Surrogate-model predictions

| Formula | Method | Remark | Result |
|---|---|---|---|
| cubic AuZn(110)/orthorhombic Zn₂SnO₄(010) [spinel (110)] interface | surrogate r²SCAN+rVV10 | this method failed a lab check: work of separation | work of interfacial separation 2.4 J/m2 |
| R-3m Bi(01-12) on R-3 CaSnO3(10-14) | surrogate r²SCAN+rVV10 | this method failed a lab check: work of separation | work of interfacial separation 0.5 J/m2 |
| hexagonal PtSb(101̄0)/rhombohedral AlF₃(112̄0) interface | surrogate r²SCAN+rVV10 | this method failed a lab check: work of separation | work of interfacial separation 0.3 J/m2 |
| hexagonal Hf₅Si₃(101̄0)/rhombohedral NaRhO₂(0001) interface | surrogate r²SCAN+rVV10 | this method failed a lab check: work of separation | work of interfacial separation 0.9 J/m2 |
| Al(111) on Ta-ended TaN(10−11) (tungsten carbide structure) | surrogate r²SCAN+rVV10 | this method has passed no lab check, and failed one on pairs that react | work of separation (WoS) 3.4 J/m2 |
| Fm-3m ThN(100) on Fm-3m NdTe(100) | surrogate r²SCAN+rVV10 | - | work of interfacial separation 1.1 J/m2 |
| I41/amd ZrSiO4(110) on Fm-3m NaI(100) | surrogate r²SCAN+rVV10 | - | work of interfacial separation 0.3 J/m2 |
| I41/a CaMoO4(101) on I-42d CuInTe2(110) | surrogate r²SCAN+rVV10 | - | work of interfacial separation 0.4 J/m2 |
| Ir(111) on HfO2(001) (tetragonal zirconia structure) | surrogate r²SCAN+rVV10 | this method failed a lab check: a work of adhesion's change between two substrates | work of separation (WoS) 1.5 J/m2 |
| Sc(0001) on BaWO4(101) (scheelite structure) | surrogate r²SCAN+rVV10 | this method failed a lab check: a work of adhesion's change between two substrates | work of separation (WoS) 1 J/m2 |
| hexagonal PtSn(101̄0)/tetragonal Nb₃Si₂(100) interface | surrogate r²SCAN+rVV10 | - | work of interfacial separation 2.7 J/m2 |
| hexagonal YCu₅(0001)/hexagonal VB₂(101̄2) interface | surrogate r²SCAN+rVV10 | - | work of interfacial separation 3.5 J/m2 |
| P6/mmm ZrB2(0001) on I4/mmm Sr2TiO4(110) | surrogate r²SCAN+rVV10 | this method failed a lab check: work of separation | work of interfacial separation 1.8 J/m2 |
| rhombohedral PtCoO₂(0001)/rhombohedral Ni₃C(011̄2) interface | surrogate r²SCAN+rVV10 | - | work of interfacial separation 5.3 J/m2 |
| Fm-3m Co(111) on I4/mmm La2BiO2(103) | surrogate r²SCAN+rVV10 | - | work of interfacial separation 1.7 J/m2 |
| Ce(111) bonded to LiF(001) (rock salt type) | surrogate r²SCAN+rVV10 | this method failed a lab check: a work of adhesion's change between two substrates | work of separation (WoS) 0.5 J/m2 |